- Ca4Lu2O9 [P1]: ML-r2SCAN+rVV10 G 56 GPa
- LuSe₂ [P4/nmm]: ML-vdW-DF-cx heat of formation -1.50 eV/atom
- Sc₂Pt on AlGaAs₂(001): ML-r2SCAN energy per unit interface area -0.28 J/m²
- Ge₂O₈TaY [I-4m2]: ML-HSE06 predicted bandgap 5.54 eV